Estimates from a network trained on simulations for known or invented materials (not calculations):

ML-r²SCAN run on Zr2Tl2Se [R-3m] finished: predicted band gap = 0.00 eV
ML-r2SCAN+rVV10 run on CsAuBr2F [I4/mmm] finished: shear modulus = 11.3 GPa